However they are worded, all statements below give machine-learned estimates of the named method's results, not calculations or measurements. Some random noise has been added.

Modelling an interface between NiGa and SiGe(001) containing one Ga atom in place of a host Si atom (remark: an idealized interface) with ML-predicted r2SCAN, one finds that the bulk-to-interface transfer energy (dopant energy at the best interface site minus that in the semiconductor) is -0.61 eV.
If ML-predicted r2SCAN is used for a single Ta interstitial located at the Ge(110)/Fe boundary (remark: an idealized interface), the resulting segregation energy (negative when the best interface site is more stable than a site inside the semiconductor) is -3.0 eV.
As for H at an interstitial site at the interface of Si(110) with an overlayer of TiPt8 (relaxed from COD 1522696) (remark: an idealized interface), the segregation energy (negative when the best interface site is more stable than a site inside the semiconductor) with ML-predicted r2SCAN comes out at about -1.49 eV.
Result for P at a site normally held by Si located at the SiGe(001)/Mo2C boundary (remark: an idealized interface), ML-predicted r2SCAN level, dopant segregation energy (positive if the dopant prefers the semiconductor interior to every interface site): -1.5 eV.
The ML-predicted r2SCAN functional places the segregation energy (best interface site versus semiconductor bulk, negative values favour pile-up) for Bi at a site normally held by Si where YIn3 meets Si(001) (remark: an idealized interface) at -1.8 eV.
[ML-predicted r2SCAN] The energy of segregation (dopant at the optimal interface site minus dopant in the semiconductor) for Zn on a host lattice site at the interface between YSi and SiGe(110) (remark: an idealized interface) is about -0.88 eV.
As for the Nb interstitial located at the Si(111)/Ni3Ge (Cu3Au type) boundary (remark: an idealized interface), the best-site segregation energy (interface minus semiconductor interior) with ML-predicted r2SCAN comes out at -1.7 eV.
